{"compound": "WNbTeS3", "space_group": "Pm, no. 6", "method": "ML-r2SCAN+rVV10", "reflectivity at 550 nm [%]": 33.7}
{"compound": "Ga3SbO7", "space_group": "P-1, no. 2", "method": "ML-hybrid DFT (HSE06)", "predicted lowest direct bandgap [eV]": 3.78}
{"compound": "Sr2LuH2ICl4", "space_group": "P21", "method": "ML-r2SCAN+rVV10", "atomisation energy per atom including spin-orbit effects [eV/atom]": 4.04}
{"compound": "Y2Sb5", "space_group": "R-3, no. 148", "method": "ML-r2SCAN+rVV10", "lowest Drude plasma frequency [eV]": 1.69}
{"compound": "In2Ag2SeS3", "space_group": "C2, no. 5", "method": "ML-DFT (r2SCAN)", "predicted V(dE_g/dV) [eV]": -1.39}
{"compound": "Be11Hg3S13", "space_group": "P1, no. 1", "method": "ML-DFT (r2SCAN)", "mean atomic volume [A^3/atom]": 16.5}
{"compound": "Li2MnSnS4", "space_group": "Pmn21", "method": "ML-r2SCAN and PBEsol+U", "max. coupling kt² [%]": 2.21}
{"compound": "MnYGe", "space_group": "P4/nmm, no. 129", "method": "ML-DFT (r2SCAN)", "volume dependence of the magnetic moment, ∂ln m/∂ln V": 0.53}